Estimates, from a fitted model

# ML-estimated band gap [electronvolts]; ML-estimated thermal conductivity [W/(cm K)]; ML-estimated volume modulus [GPa]; ML-estimated Debye θ [kelvin]
Mg0.9Ba0.1CoP2O7, 4.2, 0.0307, 79, 545
Cd(AlH4)2, 4.8, 0.0350, 13.4, 312
LaAgSeS (R-3m), 2.2, 0.0099, 58, 220
Mg2N3Ta, 2.4, 0.054, 174, 544
Na4Hf6MnPd3F36, 3.2, 0.0158, 45.2, 285
MnFe4Cu3O12, 0.8, 0.053, 184, 531
SrHfV1.95Fe0.05O8, 2.5, 0.0300, 73, 362
Ba0.02Sr1.98Cu2TeBr2O6, 2.0, 0.0200, 53, 277
CeS2SbO (P4/nmm), 0.9, 0.0096, 71, 258
KRbSn3As4, 0.70, 0.0102, 25.8, 183
V2H4AuF16 (P-1), 2.7, 0.0108, 13.7, 208
CdSb2, 0.58, 0.0211, 34.4, 175
Ce6.8Ga1.2Sb2S15, 1.9, 0.0086, 58, 268
Zr0.3Hf0.7ClO0.43, 0.78, 0.0242, 62, 261
CsScTe2, 1.8, 0.0116, 29.1, 177
Cs2Se, 3.3, 0.0078, 13.8, 114
Cd2Ag10Sb4S13, 1.9, 0.00230, 34.6, 161
Cd0.94Be0.06SnP2, 1.2, 0.053, 65, 294
Li1.96Na0.04Cr2O7, 2.2, 0.0244, 31.8, 363
As0.6P0.4, 0.21, 0.091, 31.4, 258
CsGdBeO3, 5.7, 0.0186, 76, 314
Cd4Sb2Br3, 1.9, 0.0074, 29.2, 147
NaIn0.8Fe0.2O2, 2.7, 0.0352, 112, 439
EuSm2O4, 2.4, 0.0236, 115, 354
Y2FeBeO5, 2.3, 0.0330, 155, 498
ZnBeGeSe4, 2.3, 0.0356, 49.3, 285
Na2Ga2Se5, 2.4, 0.0109, 24.6, 186
NaGaSe2, 2.9, 0.0162, 30.9, 207
H4SCl2O4, 7.0, 0.0114, 11.5, 228
Si3S4 (I-43d), 2.8, 0.0370, 22.5, 281
LiFePSe4, 1.5, 0.0202, 28.4, 201
Sr0.8Cd0.2O, 3.8, 0.0296, 100, 390